Learned estimates of DFT results for real and hypothetical materials

According to ML-r²SCAN, a crystalline V$_{3}$MoN$_{4}$ gate on SiO$_{2}$ (remark: a learned potential made the glass; this method failed a lab check) has an eWF of 3.9 eV.
According to ML-r²SCAN, an AlTa gate on ZrO$_{2}$ (remark: a learned potential made the glass; this method failed a lab check) has an eWF of 3.7 eV.
According to ML-r²SCAN, a crystalline Zr$_{3}$Ag gate on ZrO$_{2}$ (remark: a learned potential made the glass; this method failed a lab check) has an eWF of 3.6 eV.
At the ML-r2SCAN with HSE06 band edges level, a fluorine substitutional on oxygen ($\mathrm{F_{O}}$) in triclinic magnesium pyroborate (remark: further charges may be stable) shows a trap level E$_{t}$ − E$_{v}$ (0/+) of 4.7 eV.
According to ML-r2SCAN with HSE06's shift, amorphous B42Lu35Zr23 oxide (remark: a learned potential made the glass; this method failed a lab check) has an estimated Tauc bandgap E$_{g}$ of 5.6 eV.
At the ML-HSE level, cubic ordered Mo$_{0.4}$W$_{0.6}$Se$_{1.8}$S$_{1.2}$ [I2$_{1}$3] shows an ion-clamped dielectric constant of 8.
According to ML-r2SCAN+rVV10, tetragonal HgAgCl$_{3}$ [I$\bar{4}$] has an effective hole mass of 4 mₑ.
According to ML-r²SCAN, triclinic Sn$_{6}$Pa$_{6}$Ge$_{5}$O$_{34}$ [P$\bar{1}$] (at 300 K) has a κ$_{L}$ (isotopically pure) of 3 W m⁻¹ K⁻¹.
According to ML-r2SCAN with HSE06 band edges, TaV$_{2}$/AlN(0001) (remark: this method failed a lab check) has a Φ$_{Bn}$ of 2.9 eV.
According to ML-r2SCAN and HSE06, monoclinic ZrSr$_{3}$O$_{6}$ [P2$_{1}$/c] has an ion-clamped dielectric constant of 3.5.
At the ML-r²SCAN level, orthorhombic GaZn$_{3}$P$_{3}$ [Cmce] (remark: without LO-TO splitting) shows a top zone-centre optical mode of 372 cm-1.
At the ML-r²SCAN level, amorphous Zr35Si55Co10 (remark: a learned potential made the glass) shows a mass per unit volume of 5.5 g/cm3.
According to ML-r2SCAN with HSE06 band edges, PdCu$_{3}$/Ge(111) (remark: this method failed a lab check) has a Φ$_{Bn}$ of 0.6 eV.
According to ML-r2SCAN with HSE06 band edges, Zr$_{3}$Co/4H-SiC(000$\bar{1}$) (remark: this method failed a lab check) has a Φ$_{Bn}$ of 1.3 eV.
According to ML-r2SCAN+rVV10, amorphous SnGeAsSe (atomic ratio Sn:Ge:As:Se = 10:21:28:41) (remark: a learned potential made the glass) has a per-atom formation energy of -0.1 eV atom⁻¹.
According to ML-r²SCAN, tetragonal Zr$_{5}$C$_{4}$N [I4/m] has a heat of formation of -1.3 eV atom⁻¹.
According to ML-r²SCAN, a neutral N vacancy in Ba3SnN [P4/mmm] (N-rich) has a formation enthalpy of 0.5 eV.
At the ML-HSE06 with spin–orbit coupling level, the Al$_{0.25}$Ga$_{0.75}$As$_{0.8125}$P$_{0.1875}$/In$_{0.75}$Ga$_{0.25}$As$_{0.625}$P$_{0.375}$ interface, strained to In$_{0.555}$Ga$_{0.445}$As (110) (remark: this method failed a lab check) shows a VBM of Al$_{0.25}$Ga$_{0.75}$As$_{0.8125}$P$_{0.1875}$ relative to In$_{0.75}$Ga$_{0.25}$As$_{0.625}$P$_{0.375}$ of 0.1 eV.
At the ML-r²SCAN level, the (10$\bar{1}$1) hexagonal TcNbGe surface [P$\bar{6}$2m] shows a specific surface energy of 2.2 J/m2.
At the ML-r2SCAN+rVV10 with HSE06 band edges level, a film of Cu$_{2}$GeSe$_{3}$(010) on ZnSe(100) shows a VBM of Cu$_{2}$GeSe$_{3}$ relative to ZnSe of 0.8 eV.
At the ML-r²SCAN level, the neutral rhodium vacancy ($\mathrm{V_{Rh}}$) in orthorhombic RhNiCo [Imm2] (Rh-rich) shows a formation enthalpy of 1.7 eV.
According to ML-r2SCAN+rVV10, Nb(110)/monolayer TiS$_{3}$ has an unrelaxed work of separation W$_{sep}$ of 6.3 J/m2.
At the ML-HSE level, amorphous Ga9Al18Te73 (remark: a learned potential made the glass) shows an estimated E$_{g}$ (without band tails) of 1.5 eV.
At the ML-r²SCAN level, triclinic Fe$_{3}$Al$_{9}$Ba$_{4}$Si$_{4}$ [P$\bar{1}$] shows an estimated band gap of 0.0 eV.